Machine-learning estimates for known or invented materials.

Pm-3m SrZrO3(100) on F-43m YNiSb(100)
functional: ML-r2SCAN+rVV10 with HSE06 band edges
valence-band edge of the film above that of the substrate: -3.67 eV

In0.3125Ga0.6875Sb/In0.1875Ga0.8125Sb on InAs(001)
functional: ML-HSE06 + spin-orbit coupling
remark: this method failed a lab check
conduction-band edge of the second layer above that of the first layer: 0.03 eV

Hf3Ti2SnO12 (I41/a, No. 88)
functional: ML-r2SCAN
electronic contribution to the dielectric constant: 5.14

MnZnF4 (P21/c), at 300 K
functional: ML-r2SCAN+U
isotopically pure lattice thermal conductivity: 4.8 W/(m K)

B4AsP3 (I4/mmm, No. 139), at 300 K
functional: ML-r2SCAN+rVV10
isotopically pure lattice thermal conductivity: 248 W/(m K)

SrMn5P3 (Cmcm), (130) surface
functional: ML-r2SCAN
ΔE_F* (r2SCAN): -1.98 eV

yttrium(0001)/aluminum fluoride (11−20) stack
functional: ML-r2SCAN+rVV10 with HSE06 band edges
electron barrier height: 2.58 eV

Tb2O2Se (P-3m1)
functional: ML-HSE06
electronic contribution to the dielectric constant: 4.96

ordered TlIn0.6Ga0.4Br2(100) surface (Pnma, No. 62)
functional: ML-r2SCAN+rVV10
surface energy per unit area: 0.25 J m⁻²

V4Fe5Al(110) surface (P4/mmm, No. 123)
functional: ML-r2SCAN
surface energy per unit area: 2.41 J m⁻²

Zr3Cu4Ga2 (Pm)
functional: ML-r2SCAN
heat of formation: -0.36 eV atom⁻¹

nickel diantimonide (101) on a TaNi3(001) substrate
functional: ML-r2SCAN+rVV10
remark: this method failed a lab check
work of interfacial separation: 2.67 J m⁻²

Tl2(Se2O5)(SeO3)2 (P-43m, No. 215), V_O center
functional: ML-HSE06
remark: further charges may be stable
(0/+) level relative to the valence band maximum: 2.09 eV

junction between CdSSe (Se content 43.75%) and InGaP (In content 93.75%), pseudomorphic on InP(001)
functional: ML-HSE06 + spin-orbit coupling
remark: this method failed a lab check
conduction-band edge of the second layer above that of the first layer: 0.26 eV

SrAgTaS4 (P21/m, No. 11)
functional: ML-r2SCAN+rVV10
electron effective mass: 1.51 m_0

junction between InGaP (In content 75%) and In0.3125Al0.6875As0.3125P0.6875, pseudomorphic on GaAs0.75P0.25(110)
functional: ML-HSE06 + spin-orbit coupling
remark: this method failed a lab check
conduction-band edge of the second layer above that of the first layer: 0.03 eV

Fe7Al (C2/m, No. 12), diffusion of interstitial Al, path: the easiest
functional: ML-r2SCAN on a learned potential's paths
migration energy ΔE_m: 0.51 eV

lanthanum indate (110)/thorium dioxide (111) stack
functional: ML-r2SCAN+rVV10 with HSE06 band edges
valence-band edge of the film above that of the substrate: 0.20 eV

MgZn2S3 (Cc), (010) surface
functional: ML-RPBE
RPBE-calculated hydrogen adsorption energy ΔE_H*: 1.74 eV

ZnCd2O3 (Cmc21, No. 36), one cadmium and one zinc atom with their lattice sites swapped, charge: 0
functional: ML-r2SCAN
ΔE for site exchange of a nearby atom pair: 0.18 eV

Sc3RuC4 on a c-BN(110) substrate
functional: ML-r2SCAN with HSE06 band edges
remark: this method failed a lab check
electron barrier height: 2.93 eV

Rh2Si on a H-terminated diamond(001) substrate
functional: ML-r2SCAN with HSE06 band edges
remark: this method failed a lab check
electron barrier height: 4.91 eV

Si34.5Zn1.4O51.2N12.8 glass
functional: ML-r2SCAN+rVV10
remark: a learned potential made the glass
mass density (ρ): 2.48 g cm⁻³

junction between strontium germanate and K0.5Ag0.5TaO3, pseudomorphic on LSAT(001)
functional: an ML model of a dielectric-dependent hybrid + spin-orbit coupling
remark: this method failed a lab check
valence-band edge of the first layer above that of the second layer: -0.27 eV